Estimates, from a fitted model

# ML-estimated modulus of compression [GPa]; ML-estimated melting point T_m [K]
SrMnO2: 100 1930
CuH4Na2: 21 599
Ga2Ge2PbO8: 71 1422
Sc0.5Zr3.22F0.78: 100 1651
SbIO2Cl8: 11 339
Ca5CuN5: 79 1459
Nb0.53Mo0.47: 210 2525
Fe(BrO3)3: 33 577
SeO: 19 496
NaFeI3: 15 699
Eu2Co3NiSn2: 78 1278
CaTe0.5Se0.5: 46 2130
Ba2FeO3Br: 61 1572
CeAl3Co: 90 1397
SrK2O4 (space group Pnma): 41 1053
Na2CoSe2: 29 1050
LaCu: 47 972
Ca2Rh2O7 (space group No. 227): 170 1623
Gd0.5Sm0.5ScO3: 170 2388
Ca(CO)2: 63 1330
Eu2Bi3H3O9: 75 1176
Gd0.74Sm0.26AlO3: 200 2157
NiPF: 100 1081
DyZrSi (space group P63mc): 90 2178